Estimates, from a fitted model

# ML-estimated formation energy [eV/atom]; ML-estimated Debye temperature [K]; ML-estimated volume modulus [GPa]; ML-estimated room-temperature thermal conductivity [W/(m K)]; ML-estimated mean atomic volume [Å³]
Nd3Mn2: -0.05 166 40.0 1.6 26.4
Sn0.02Ge0.98S: -0.36 268 36.2 1.7 20.9
Rb0.6K0.4I: -1.70 113 11.3 1.3 47.3
Si0.75O0.25: -0.75 519 78 13 16.97
Tl7Se (P-6m2, No. 187): -0.10 81.5 28.7 12 29.0
CeP5: -0.68 328 50 3.7 20.7
CoOF: -1.60 428 83 10 10.49
Li2Mo2O7: -2.14 354 39.8 2.2 12.95
Y10CoBi7: -0.87 208 63 1.0 27.8
CeSn2O6: -2.53 454 161 8 12.89
EuGd2GeI2Br2: -1.70 155 26.2 0.73 33.4
In3Zr5: -0.42 266 96 4.3 22.6
CaPt3: -0.68 257 166 34 16.85
Cr1.51Au3.49: -0.07 211 135 33 16.31
Al6P: -0.14 465 81 34 18.20
SrSn2 (Cmmm, No. 65): -0.53 210 36.5 2.1 31.9
VSi22: -0.02 574 96 21 19.30
Na2PdBr4: -1.27 160 15.5 1.0 28.9
Sc5P3 (Pnma, No. 62): -1.39 460 99 3.8 18.91
NbRu2 (P63/mmc, No. 194): -0.15 367 277 19 14.98
CsSi3H13: -0.06 203 5.8 2.6 15.05
Li16.42Si1.6P2.4: -0.42 516 27.7 10 15.55
SrTe3: -0.95 179 29.5 2.0 32.5
Li3FeF6: -2.95 500 56 3.3 10.23
ZnCrO4: -1.72 435 77 3.5 12.48
AuI3: -0.06 104 13.0 0.71 37.5
NdMn: -0.04 198 44.8 6.4 24.0
SiPt3: -0.59 253 242 5.4 14.41
CuMn: -0.02 359 99 50 13.33
ZrSc2Ga: -0.48 329 77 14 21.4
SnAg2FeSe4: -0.31 179 48.0 0.72 25.8
KSbO2: -1.68 243 28.4 2.0 19.14